{"formula": "Y6SiPd6Pt31", "sg": "Pm, no. 6", "xc": "ML-r2SCAN", "resistivity times mean free path along worst axis [×10⁻¹⁶ Ω m²]": 29.0}
{"formula": "Mo6CrFe", "sg": "C2/m", "xc": "ML-r2SCAN", "resistivity times mean free path along worst axis [×10⁻¹⁶ Ω m²]": 17.6}
{"formula": "Hf6N", "sg": "P-31c", "xc": "ML-r2SCAN", "resistivity times mean free path along worst axis [×10⁻¹⁶ Ω m²]": 34.4}
{"formula": "Mg4SiIn3", "sg": "P4/ncc", "xc": "ML-r2SCAN", "resistivity times mean free path along worst axis [×10⁻¹⁶ Ω m²]": 13.3}
{"formula": "ScPd2Zr2", "sg": "P4/mbm, no. 127", "xc": "ML-r2SCAN", "resistivity times mean free path along worst axis [×10⁻¹⁶ Ω m²]": 22.3}
{"formula": "La9Bi3Sb6P2N", "sg": "P63/mmc", "xc": "ML-r²SCAN+rVV10", "resistivity times mean free path along worst axis [×10⁻¹⁶ Ω m²]": 178}
{"formula": "Nb4Zr2C3Sb3", "sg": "C2/c, no. 15", "xc": "ML-r2SCAN", "resistivity times mean free path along worst axis [×10⁻¹⁶ Ω m²]": 23.0}
{"formula": "Ag4Zn8Al2Mg5", "sg": "I4cm, no. 108", "xc": "ML-r2SCAN", "resistivity times mean free path along worst axis [×10⁻¹⁶ Ω m²]": 19.7}
{"formula": "Mg5RhNi2", "sg": "I4/mcm", "xc": "ML-r2SCAN", "resistivity times mean free path along worst axis [×10⁻¹⁶ Ω m²]": 18.5}
{"formula": "Sn3Ga4CdSr2", "sg": "P-4m2, no. 115", "xc": "ML-r2SCAN", "resistivity times mean free path along worst axis [×10⁻¹⁶ Ω m²]": 120}
{"formula": "Sn2Mg3RhSc3", "sg": "P-62m, no. 189", "xc": "ML-r2SCAN", "resistivity times mean free path along worst axis [×10⁻¹⁶ Ω m²]": 32.3}
{"formula": "MnZr2Sc3N6", "sg": "C2/m, no. 12", "xc": "ML-r2SCAN", "resistivity times mean free path along worst axis [×10⁻¹⁶ Ω m²]": 32.7}
{"formula": "Ag6Mn5Hf", "sg": "Immm, no. 71", "xc": "ML-r2SCAN", "resistivity times mean free path along worst axis [×10⁻¹⁶ Ω m²]": 28.7}
{"formula": "Rh6In3Ta14U2", "sg": "R-3m, no. 166", "xc": "ML-r2SCAN", "resistivity times mean free path along worst axis [×10⁻¹⁶ Ω m²]": 34.1}
{"formula": "ZnPt6Ta", "sg": "P4/mmm, no. 123", "xc": "ML-r2SCAN", "resistivity times mean free path along worst axis [×10⁻¹⁶ Ω m²]": 19.6}
{"formula": "Sc6Co5", "sg": "I4/mmm", "xc": "ML-r2SCAN", "resistivity times mean free path along worst axis [×10⁻¹⁶ Ω m²]": 30.9}